Estimated by a model fitted to DFT

monoclinic HfO2, single Fe atom replacing Hf and the Y-on-Hf substitution side by side; ML-predicted HSE06; binding energy (positive if they attract) (Fe_Hf(+1) + Y_Hf(+1) → Fe_Hf–Y_Hf(+2)) 0.29 eV
4H-SiC, interstitial N beside Al replacing a Si atom; ML-HSE06; stabilization energy of the pair in Al_Si(-1) + N_i(+1) → Al_Si–N_i(0) 1.03 eV
α-Al2O3 in R-3c, Fe on Al's site next to N on O's site; surrogate HSE06; binding energy (positive if they attract) (between neutral defects) 0.58 eV
baddeleyite (ZrO2), W on Zr's site next to Y on Zr's site; estimated HSE06 (remark: shallow levels aren't counted); transition level for 0/-1 relative to the VBM 3.74 eV